Wherever a method is named below, the value is a machine-learned estimate of what it would give, not a calculation or measurement. Some random noise has been added.

Going by surrogate r²SCAN, the segregation energy per atom (most stable interface position minus a position inside the semiconductor) for an interface between Cu$_3$Se$_2$ (relaxed from COD 9009856) and Si(001) containing the chromium interstitial (remark: an idealized interface) should be -0.92 eV.
With surrogate HSE, the binding energy E_b (energy released on pairing) for neutral pair from neutral constituents for the vacancy-Zr pair (V_S–Zr_i) in 2H-MoS2 is 2.1 eV.
The entry for the PtGe/Si(001) heterointerface hosting one tellurium atom in place of a host Si atom (remark: an idealized interface) records the surrogate r²SCAN best-site segregation energy (interface minus semiconductor interior) as about -1.44 eV.
With surrogate HSE, the E_bind for neutral defects (positive = bound) for Hf on Ge's site next to Mn on Ge's site in diamond-cubic Ge (Fd-3m) is 1.48 eV.
The surrogate HSE prediction for the binding energy (energy released on pairing) for neutral pair from neutral constituents of a complex of the Ti interstitial and substitutional Cl in diamond-cubic germanium is 2.1 eV.
According to surrogate r²SCAN, the separation energy per unit area (after relaxation, impurity kept on the side that minimizes the energy) for the Ag(001)/MoB$_2$(10-14) interface with oxygen impurities at 4.3e14 cm⁻² (remark: not checked against measurements) equals 1.0 J/m^2.
Note that the surrogate r²SCAN work of separation after relaxation for OsB$_2$(210) coated with Ag(111), with sulfur at 2.5 atoms per nm² at the boundary (remark: not checked against measurements) is 1.18 J/m^2.
What does surrogate HSE give for the association energy (neutral defects, energy cost of separating the pair) of the Pd–Ta complex (Pd_{Si}–Ta_{Si}) in zinc-blende SiGe (ordered alloy structure)? 1.81 eV.
As for a defect pair of substitutional tantalum on the silicon site and substitutional palladium on the silicon site in zincblende Si₀.₅Ge₀.₅ (ordered mixed crystal), the binding energy (positive if they attract) (between neutral defects) with surrogate HSE comes out at about 2.1 eV.
In surrogate HSE, the complex binding energy (neutral defects, isolated defects minus complex) associated with the Co_Ge-B_i associate in zinc-blende Si0.5Ge0.5 (ordered arrangement of the alloy atoms) is about 2.73 eV.
Property: Eb (neutral pair from neutral constituents, energy released on pairing); system: Bi on Si's site next to S on C's site in 3C-SiC (F-43m); surrogate HSE value: 0.4 eV.
In surrogate HSE, the binding energy (positive if they attract) (between neutral defects) associated with the Fe_i–Mn_i pair in hafnon (hafnium(IV) silicate) is -0.2 eV.
